Rough figures, taken from calculations and perturbed at random

## wurtzite GaN, In_Ga-Be_i pair
approximate HSE06 results
charge-conserving binding energy for In_Ga(0) + Be_i(+2) → In_Ga–Be_i(+2): 0.19 eV

## sapphire (Al2O3), H interstitial beside Zn on the Al site
approximate HSE06 results
binding energy (positive if they attract) (Zn_Al(-1) + H_i(+1) → Zn_Al–H_i(0)): 0.67 eV

## alpha-quartz SiO2 (P3221), first-neighbour pair formed by a single C atom replacing Si and one H atom in an interstitial position
approximate HSE06 results
binding energy of the complex formed via C_Si(0) + H_i(-1) → C_Si–H_i(-1): 1.99 eV

## monoclinic ZrO2 (P21/c), one N atom in place of a host O atom directly beside Ta on the Zr sublattice
approximate HSE06 results
energy lowering upon pairing, N_O(-1) + Ta_Zr(+1) → N_O–Ta_Zr(0): 0.53 eV

## monoclinic HfO2 (P21/c), 1NN complex of a single H interstitial with the Hf monovacancy
approximate HSE06 results
remark: the host may rearrange around v_Hf–H_i(0); the host may rearrange around v_Hf(-1)
binding energy of the 0 complex: 1.57 eV

## cubic Y2O3 (Ia-3), substitutional Ca on the Y sublattice next to a N atom occupying an O site
approximate HSE06 results
binding energy for all-neutral constituents: 0.99 eV

## wurtzite ZnO, missing O atom beside Cu on the Zn site
approximate HSE06 results
neutral binding energy: 0.1 eV

## β-Si3N4 (P63/m), Mg replacing a Si atom beside Mg substituting for Si
approximate HSE06 results
remark: Mg_Si–Mg_Si(-4) may not be converged
reaction energy gain for Mg_Si(-2) + Mg_Si(-2) → Mg_Si–Mg_Si(-4): -2.23 eV

## β-Ga2O3 (C2/m), F_O-Ti_Ga pair
approximate HSE06 results
neutral-state association energy: -0.03 eV

## InGaZnO4 (P2/m), nearest-neighbor pair of a Li_Zn substitution and an Al_Zn substitution, an ordered alloy
approximate HSE06 results
complex binding energy, Al_Zn(+1) + Li_Zn(0) → Al_Zn–Li_Zn(+1): -0.01 eV

## 3C-SiC, first-neighbour pair formed by the C monovacancy and one H atom in an interstitial position
approximate HSE06 results
remark: the atom fills the vacancy
complex binding energy for total charge +3: 0.81 eV

## c-Si, C_Si-C_i pair
approximate HSE06 results
stabilization energy of the pair in C_Si(0) + C_i(0) → C_Si–C_i(0): 1.51 eV